Machine-learning estimates, not calculations

* 4H-silicon carbide, H(Si)-Sc(Si) pair: estimated HSE06 binding energy (positive if they attract) (H_Si(-1) + Sc_Si(-1) → H_Si–Sc_Si(-2)) 0.54 eV
* alpha-aluminum oxide, Be(Al)-Si(O) pair: estimated HSE06 binding energy (positive if they attract) (Be_Al(-1) + Si_O(+2) → Be_Al–Si_O(+1)) 2.44 eV